ML-r2SCAN+rVV10 gives CuAu(101) bonded to Al-terminated Ti2AlC(0001) (211 MAX type) (remark: this method failed a lab check) a work of adhesion (at most twice the metal's surface energy) of 2.88 J/m².